| formula | space group | functional | remark | result |
|---|---|---|---|---|
| Mg3TeO6 | P2_1/c, No. 14 | ML-HSE06 hybrid DFT | - | predicted band gap 5.16 eV |
| Hf2SeN | R-3m, No. 166 | ML-r2SCAN meta-GGA | - | energy of formation -1.42 eV/atom |
| a-Al0.9La0.1O1.5 on top of gallium nitride | - | ML-r2SCAN with hybrid band edges | a learned potential made the glass; this method failed a lab check | electron barrier 2.57 eV |
| AcSc3Ga2 | Pnma, No. 62 | ML-r2SCAN meta-GGA | - | predicted band gap 0.00 eV |